Rough figures, taken from calculations and perturbed at random

## monoclinic HfO2, W at a site normally held by Hf paired with Ba on the Hf sublattice at nearest-neighbour distance
approximate HSE06 results
remark: the host may rearrange around Ba_Hf–W_Hf(+3); the host may rearrange around Ba_Hf(+1); a lower state of Ba_Hf(+1) may be missing
reaction energy gain for Ba_Hf(+1) + W_Hf(+2) → Ba_Hf–W_Hf(+3): -0.77 eV